All results below come from a machine-learned surrogate that estimates what the named method would give; none is a calculation or measurement. Some random noise has been added.

The pairing energy (positive if bound) for neutral defects that estimated HSE06 assigns to a Ni–S defect pair (Ni(Si)–Sᵢ) in Si is 1.7 eV.
With exchange and correlation described by estimated HSE06, the total binding energy for the vacancy-centred Sn2SiV cluster in diamond-cubic Ge (remark: all defects neutral) is 1.45 eV.
Within estimated r2SCAN, the segregation energy (minimum dopant energy over interface sites minus its energy within the semiconductor) for the Ta interstitial sitting between the Hf$_3$Ge$_2$ film and the Si(100) surface (remark: an idealized interface) comes to about -3.00 eV.
For reference, the estimated r2SCAN relaxed film-substrate work of separation for the Ir(111)/MoB$_2$(10-14) junction incorporating S at a coverage of 0.42 ML (remark: not checked against measurements) is 0.71 J m-2.
Going by estimated HSE06, the sequential binding energy (energy with which the preformed neutral cluster holds one further neutral interstitial) for an interstitial N atom trapped by a dopant-vacancy complex of composition Sn4V in silicon should be 2.3 eV.
Q: What is the estimated r2SCAN relaxed work of adhesion for Au(111) on Nb$_2$O$_5$(111) with 4.0 C atoms per square nanometre trapped beneath the film (remark: not checked against measurements)? A: 0.13 J m-2.
The entry for a single Ga atom replacing Si sitting between the HfSn film and the SiGe(110) surface (remark: an idealized interface) records the estimated r2SCAN minimum segregation energy (interface minus semiconductor interior, at the most favourable site) as -1.3 eV.
What does estimated HSE06 give for the pair binding energy for neutral pair from neutral constituents (positive = bound) of Sb_Se-Au_i in 2H-WSe2 (P63/mmc)? 0.9 eV.
Note on a substitutional Mo atom complexed with a substitutional Se atom in diamond cubic Si (Fd$\bar{3}$m, No. 227): E$_{bind}$ (neutral pair from neutral constituents, energy cost of separating the pair) with estimated HSE06 is 1.96 eV.
Modelling Be on Cu's site next to interstitial Zn in Cu2O (Pn-3m) with estimated HSE06, one finds that the binding energy for neutral defects (positive means attraction) is 1.8 eV.
In the case of a pair made of an aluminum interstitial defect and a zirconium-for-boron substitution in cubic boron monoarsenide, the binding energy (positive if they attract) (between neutral defects) from estimated HSE06 is 1.7 eV.
Method: estimated r2SCAN; property: bulk-to-interface transfer energy (dopant energy at the best interface site minus that in the semiconductor); structure: a single Li interstitial placed at the a-Al$_{0.6}$Nd$_{0.4}$O$_{1.5}$-on-Si(100) interface (remark: an idealized interface; a learned potential made the glass); value: -2.16 eV.
